Compound, Symmetry, Method, Remark, Top optical phonon [cm-1]
La3CoSiS7, P3, ML-HSE06, without LO-TO splitting, 557